Machine-learning estimates for real and hypothetical materials:

ML-r2SCAN+rVV10 run on LaTi4 (space group No. 139), (101) facet finished: work function φ = 3.2 eV